Estimates for ideal, clean interfaces

Compound  Functional  Work of separation [J/m²]
I41/amd Sn(110) on Pnma PdSi(011)  surrogate r2SCAN+rVV10  1.5
Au(100)/Pt<sub>2</sub>Si<sub>3</sub>(10-10) stack  surrogate r2SCAN+rVV10  2.3
ZrB<sub>2</sub>(10-11)/Ni<sub>3</sub>N(10-11) stack  surrogate r2SCAN+rVV10  4.2
Sn(110)/PdSb<sub>2</sub>(111) stack  surrogate r2SCAN+rVV10  2